- Al6Cu4Hg3O16 in P2_1, #4: ML-r2SCAN average electron effective mass 2.09 m₀